Estimates, from a fitted model

# ML-estimated thermal conductivity κ [W/(m K)]
Li6PSe5I is 1.12
LiZn3In7Se14 is 2.25
Tl9BiO6 is 0.77
TmOSbS2 is 1.92
AlIn2As3 is 6.3
Hf0.97Lu0.03CoSb is 10.5
Cs0.65Rb0.35SnI3 is 0.293
LaAsSe2O (P4/nmm) is 1.56
orthorhombic Ba4Hf3S10 (Fmmm) is 0.94
ScI3 is 1.24
AlSe (aluminum monoselenide) is 14.3
BaBi2Se4 is 0.61
HoSbS is 14.1
Zn2Ir is 35.0
NbGa0.7Fe0.3O4 is 2.45
cubic TmCoSb (F-43m) is 2.54